Task: estimate the ML-r2SCAN+rVV10 result for Pbcm CaNb2O4(100) on Fm-3m SnTe(110) (remark: this method failed a lab check).
Answer: work of separation W<sub>sep</sub> 0.95 J m⁻²

Task: estimate the ML-r2SCAN with HSE06 band edges result for the interface between Ti<sub>2</sub>Ga and Ge(110) (remark: this method failed a lab check).
Answer: Schottky barrier height for electrons 0.48 eV

Task: estimate the ML-HSE06 result for AuOSeY (space group #67).
Answer: static dielectric constant ε<sub>0</sub> 17.5

Q: What does ML-HSE06 give for Hf<sub>2</sub>La<sub>2</sub>O<sub>7</sub> (space group #4)?
A: The enthalpy of formation is -3.66 eV per atom.

Task: estimate the ML-r²SCAN result for Be<sub>3</sub>Co<sub>6</sub>Rh<sub>3</sub>Ru<sub>2</sub>Ti<sub>3</sub> (space group #12).
Answer: enthalpy of formation -0.37 eV per atom

Task: estimate the ML-r2SCAN with HSE06 band edges result for the interface between LaPd<sub>5</sub> and O-terminated diamond(110) (remark: this method failed a lab check).
Answer: Schottky barrier height for electrons 3.64 eV

Q: What does ML-r2SCAN+rVV10 give for Se<sub>6</sub>Si<sub>2</sub>SnTi (space group #163)?
A: The enthalpy of formation is -0.70 eV per atom.

Q: What does ML-HSE06 give for SiTc2O6 (space group C2/m)?
A: The enthalpy of formation is -1.87 eV per atom.

Q: What does ML-r2SCAN+rVV10 give for C54-structured TiSi<sub>2</sub>(001) covered by CuPd(110) (remark: this method failed a lab check)?
A: The work of separation W<sub>sep</sub> is 3.85 J m⁻².

Q: What does ML-r²SCAN give for Bi<sub>25</sub>O<sub>40</sub>Sb (space group #5)?
A: The hole effective mass m<sub>h</sub>* is 6.9 mₑ.

Q: What does ML-HSE06 on a learned potential's paths give for Np migration by the interstitial mechanism in Rb10Sr5Np5Se8S12 (space group Cmc21) (charge: 1, path: the easiest)?
A: The migration barrier is 1.46 eV.

Task: estimate the ML-r2SCAN+rVV10 with HSE06 band edges result for Pt3Sn(111) on HfO2(−111) (baddeleyite structure).
Answer: Schottky barrier height for electrons 2.50 eV